Machine-learning estimates for known or invented materials

Ni2B on top of Si(001), with H segregated at the interface by ML-r²SCAN with HSE06 band edges (remark: this method failed a lab check) -> Schottky barrier Φn 0.56 eV
ScIrAl4Ge2 (R-3m) by ML-r2SCAN -> Drude plasma energy ħΩ_p 3.83 eV
a-Si0.52Al0.48O0.88N0.59 by ML-r2SCAN (remark: a learned potential made the glass) -> predicted band gap Eg including band-tail states 3.43 eV
ordered In0.5Ga0.5F3 (R-3), (11-20)-oriented surface by ML-r²SCAN+U -> surface formation energy 0.87 J/m2
Be3CuNi3P5 (Pnma) by ML-r2SCAN -> average linear thermal expansion coefficient at 300 K 10.9 10⁻⁶/K
CaMg2Bi2(0001)/AgScO2(01-12) heterojunction by ML-r²SCAN+rVV10 with HSE06 band edges -> Ev(film) - Ev(substrate) 3.06 eV
Sr3Hf6In3Sn2 intermetallic (P-3) by ML-r2SCAN -> electron-phonon resistivity at 300 K 117 μΩ·cm
SrCa2Sb2O8 (R-3) by ML-r²SCAN+U -> bulk modulus B 97 GPa